Estimates for ideal, clean interfaces

compound  theory  remark  work of separation W<sub>sep</sub> [J/m^2]
rhombohedral GaF<sub>3</sub>(10-14)/orthorhombic Na<sub>2</sub>PtO<sub>2</sub>(001) interface  surrogate r²SCAN+rVV10  -  1
β′-NbRu(101)/tetragonal MgH<sub>2</sub>(101) interface  surrogate r²SCAN+rVV10  this method failed a lab check: work of separation  2.5
BaZnF4(010) [Cmc2_1] grown on RbLaS2(0001) [R-3m]  surrogate r²SCAN+rVV10  -  0.2
TaN(11-20) (P-6m2)/α-AlAsO<sub>4</sub>(01-12) interface  surrogate r²SCAN+rVV10  this method failed a lab check: work of separation  2.5